Estimated by a model fitted to DFT

- HfO2 in Pca21, complex of a vacant oxygen site and interstitial nitrogen: ML-HSE06 binding energy (positive if they attract) (v_O(+1) + N_i(-1) → v_O–N_i(0)) 1.61 eV
- hexagonal La2O3, complex of calcium replacing a lanthanum atom and sulfur replacing an oxygen atom: ML-HSE06 binding energy of the complex formed via Ca_La(+1) + S_O(+6) → Ca_La–S_O(+7) 1.92 eV
- HfZrO4 in Pc, Sr on the Hf sublattice and Al on the Hf sublattice on neighbouring sites, an ordered alloy: ML-predicted HSE06 (remark: shallow levels aren't counted) thermodynamic charge transition level (-1/-3) from the valence band 1.85 eV
- monoclinic ZrO2, Hf on Zr's site next to interstitial Na: estimated HSE06 binding energy of the pair in charge state +1 0.03 eV
- β-Ga2O3, B on Ga's site next to C on O's site: ML-predicted HSE06 energy gain upon B_Ga(0) + C_O(0) → B_Ga–C_O(0) 0.41 eV
- SiC in P63mc, vacancy-mediated Zn diffusion, 4H, on Si's site, paired with a vacancy of Si, charge -2: estimated HSE06 migration barrier 3.87 eV
- hexagonal GaN, Ti-on-Ga substitution adjacent to one F atom in place of a host N atom: ML-HSE06 fixed-charge binding energy for F_N(0) + Ti_Ga(+1) → F_N–Ti_Ga(+1) 0.53 eV
- zinc-blende InP, C on the In sublattice paired with the V_In defect at nearest-neighbour distance: ML-HSE06 binding energy when E_F lies at mid-gap 1.07 eV
- α-Al2O3, 1NN complex of the Fe_Al substitutional defect with substitutional B on the Al site: ML-predicted HSE06 binding energy (positive if they attract) (B_Al(-2) + Fe_Al(-1) → B_Al–Fe_Al(-3)) 0.31 eV
- bixbyite Y2O3, nearest-neighbour configuration of Ca substituting for Y and Ti on the Y sublattice: ML-HSE06 (remark: shallow levels aren't counted) E_C − ε(0/-1) 1.6 eV
- diamond, Mg_C-Li_i pair: ML-predicted HSE06 (remark: shallow levels aren't counted) transition level above valence band (0/-1) 2.11 eV
- WSe2 in P63/mmc, Ta_int with charge +1, bulk 2H: estimated HSE06 kinetic barrier to long-range diffusion 1.72 eV